Rough figures, taken from calculations and perturbed at random

Task: estimate the approximate r2SCAN result for Sb_Si + V_Si complex in the 0 charge state in SiC (3C, unpaired electrons: 1).
Answer: migration enthalpy (in all three dimensions) 4.56 eV

Task: estimate the approximate HSE06 result for Al at a site normally held by Hf with Nb occupying one Hf site as its nearest neighbour in monoclinic HfO2 [P21/c].
Answer: binding energy in the neutral charge state 2.67 eV

Task: estimate the approximate HSE06 result for the 1NN complex of a single C atom replacing B with C on the B sublattice in BN [F-43m] (remark: some electrons of C_B–C_B(-4) may be the host's own; C_B–C_B(-4) may not be converged).
Answer: position of the 0/-4 level above the VBM 5.88 eV

Task: estimate the approximate r2SCAN result for F(i), q = -1 in β-Ga2O3.
Answer: kinetic barrier to long-range diffusion (along [0 1 0]) 0.55 eV

Q: What does approximate HSE06 give for the Ta_Hf-Y_Zr pair in HfZrO4 [Pc] (an ordered alloy) (remark: some electrons of Ta_Hf–Y_Zr(-4) may be the host's own; some electrons of Ta_Hf(-3) may be the host's own)?
A: The fixed-charge binding energy for Ta_Hf(-3) + Y_Zr(-1) → Ta_Hf–Y_Zr(-4) is -0.12 eV.

Task: estimate the approximate HSE06 result for S substituting O and migrating via a O vacancy carrying total charge 0 in Al2O3 [C2/m] (θ-phase) (remark: At the highest saddle the closed shell isn't the lowest electronic state).
Answer: activation energy for migration (along [0 1 0]) 4.1 eV

Task: estimate the approximate HSE06 result for Ga in place of one Sn atom next to In substituting for Sn in rutile SnO2 [P42/mnm].
Answer: binding energy for E_F pinned at mid-gap -0.43 eV

Q: What does approximate HSE06 give for S on N's site next to Ti on Al's site in wurtzite AlN [P63mc]?
A: The transition level above valence band (+2/+1) is 2.61 eV.

Q: What does approximate HSE06 give for a nearest-neighbor pair of a Sn atom occupying a Si site and Ge in place of one Si atom in α-quartz SiO2?
A: The equilibrium binding energy at the valence band's top is -0.14 eV.

Task: estimate the approximate HSE06 result for the N interstitial as a nearest neighbour of Sn at a site normally held by Si in diamond cubic Si [Fd-3m].
Answer: binding energy when E_F lies at the valence band's top -0.28 eV

Task: estimate the approximate HSE06 result for a complex of the Sn_In substitutional defect and Cd at a site normally held by In at nearest-neighbour separation in ZB InP.
Answer: binding energy for E_F pinned at the conduction band's bottom 0.82 eV

Task: estimate the approximate HSE06 result for the Sn-on-In substitution and a single O interstitial side by side in bixbyite In2O3 [Ia-3].
Answer: +1/-1 transition level relative to the CBM (downward) 0.51 eV

Task: estimate the approximate HSE06 result for Ga migration by the interstitial mechanism in ZrO2 [P21/c] (monoclinic, charge +1).
Answer: migration barrier (along [1 0 1]) 2.03 eV

Q: What does approximate HSE06 give for O substituting for As and the As vacancy side by side in cubic AlAs (remark: the host may rearrange around O_As–v_As(+2); the host may rearrange around O_As–v_As(+1); O_As–v_As can rearrange into a lower defect)?
A: The thermodynamic charge transition level (+2/+1) from the valence band is 0.93 eV.

Q: What does approximate HSE06 give for a complex of aluminum replacing a silicon atom and silicon at a nitrogen site in β-Si3N4?
A: The binding energy (positive if they attract) (Al_Si(-1) + Si_N(-1) → Al_Si–Si_N(-2)) is -1.06 eV.

Task: estimate the approximate HSE06 result for the Al_Ge-Si_Ge pair in argutite (GeO2).
Answer: E_C − ε(0/-1) 3.36 eV

Task: estimate the approximate HSE06 result for the 1NN complex of a single C interstitial with Mg on the C sublattice in diamond (remark: Mg_C–C_i(+2) has rearranged away from the named sites).
Answer: charge-conserving binding energy for Mg_C(+1) + C_i(+1) → Mg_C–C_i(+2) 7.48 eV

Q: What does approximate HSE06 give for a single Ti atom replacing Hf and La on the Hf sublattice side by side in zircon-type HfSiO4?
A: The transition level for -1/-2 relative to the VBM is 4.3 eV.

Q: What does approximate HSE06 give for Sn on Ga's site next to Sn on Ga's site in wurtzite GaN?
A: The binding energy with the Fermi level at the valence band's top is -0.34 eV.

Task: estimate the approximate HSE06 result for the As_Ge-N_Ge pair in diamond-cubic Ge [Fd-3m].
Answer: binding energy in the neutral charge state 1.1 eV

Q: What does approximate HSE06 give for Nb on Ti's site next to Sc on Ti's site in tetragonal SrTiO3 (remark: sensitive to the host's soft mode; the perfect host can distort, which the reference lacks)?
A: The binding energy (positive if they attract) (Nb_Ti(+1) + Sc_Ti(-1) → Nb_Ti–Sc_Ti(0)) is -0.4 eV.

Q: What does approximate HSE06 give for a hydrogen interstitial next to an extra, interstitial hydrogen atom in hexagonal La2O3?
A: The neutral-state association energy is 3.72 eV.

Task: estimate the approximate HSE06 result for Li on the Mg site paired with Sc in place of one Mg atom in rock-salt MgO.
Answer: Fermi-level-dependent binding energy at the conduction band's bottom 0.37 eV

Task: estimate the approximate HSE06 result for Zr at an Y site next to substitutional Zr on the Y sublattice in bixbyite Y2O3.
Answer: pair binding energy at total charge +2 -0.17 eV

Q: What does approximate HSE06 give for N on Te's site next to interstitial H in cubic ZnTe?
A: The binding energy (positive if they attract) (between neutral defects) is 3.52 eV.